# Predictions of a model fitted to DFT for possibly hypothetical materials

When Cs2LiScBr6 (P21/c) is calculated with ML-r2SCAN+rVV10 shifted to the HSE06 gap, the direct contribution to the absorption coefficient at 589 nm is 0.0 per μm.

We ran ML-r2SCAN+rVV10 shifted to the HSE06 gap on IBr3 (Cmc21) and found that its direct contribution to the absorption coefficient at 589 nm is 0.0 per μm.

When MoZnF5 (C2/c) is calculated with ML-r2SCAN+U shifted to the HSE06 gap, the direct contribution to the absorption coefficient at 589 nm is 0.0 per μm.

We ran ML-r2SCAN+rVV10 shifted to the HSE06 gap on CsNaCl3 (R-3) and found that its direct contribution to the absorption coefficient at 589 nm is 0.0 per μm.